Approximate values: calculated results with some random noise added.

With the approximate r²SCAN+rVV10 with HSE06 band edges functional, the valence band offset (BiTeBr relative to BiBrTe) for a BiBrTe/BiTeBr heterobilayer (remark: this method failed a lab check: barrier for holes) works out to -0.86 eV.
The short answer is that the approximate HSE pairing energy (> 0 is attractive) for neutral defects for N on Se's site next to interstitial H in zinc-blende ZnSe (F-43m) is 4.67 eV.
The approximate HSE result for the three-dimensional migration energy of Si-vacancy-assisted migration of Si-site B in diamond-cubic Si (q = 0, unpaired electrons: 1) is 1.81 eV.
The upper limit on E_mig for 3D diffusion that approximate r²SCAN assigns to Ca migration by the interstitial mechanism in YF3 (Pnma, orthorhombic, charge +2) is about 1.79 eV.
The entry for substitutional Nb on the Hf site paired with a F interstitial in monoclinic HfO2 (remark: Nb_Hf–F_i can rearrange into a lower defect) records the approximate HSE (+1/0) CTL below the CBM as about 4.88 eV.
With exchange and correlation described by approximate r²SCAN+rVV10 with HSE06 band edges, the conduction band offset (PdS relative to PbSe) for P42/m PdS(001) on Fm-3m PbSe(100) is 0.20 eV.
For substitutional Ca on the Ga site paired with substitutional Mg on the Ga site in wurtzite GaN, the approximate HSE pairing energy (> 0 is attractive) for neutral defects is about 0.4 eV.
Turning to O on N's site next to interstitial H in wurtzite GaN (P63mc), the approximate r²SCAN pairing energy (> 0 is attractive) for (O_N–H_i)⁺² from O_N⁺¹ + H_i⁺¹ amounts to -0.73 eV.
